Surrogate-model predictions

Compound & Symmetry & Case & Functional & Remark & Result \\
\hline
ceria (CeO2) & Fm-3m & In on Ce's site next to interstitial Mn & ML-HSE06 & shallow levels aren't counted & +2/+1 thermodynamic level (from VBM) 2.09 eV \\
HfO2 & Pca21 & substitutional Fe on the Hf site paired with As on the Hf sublattice at nearest-neighbour distance & ML-estimated HSE06 & shallow levels aren't counted & transition level above valence band (+3/+2) 0.16 eV \\
3C-SiC & F-43m & one Ge atom in place of a host C atom with C substituting for Si as its nearest neighbour & ML-HSE06 & shallow levels aren't counted & ε(+1/0) above the valence band maximum 0.64 eV \\
Si2N2O & Cmc21 & complex of iron substituting for silicon and a nitrogen atom occupying an oxygen site & surrogate HSE06 & - & neutral complex dissociation energy 1.12 eV \\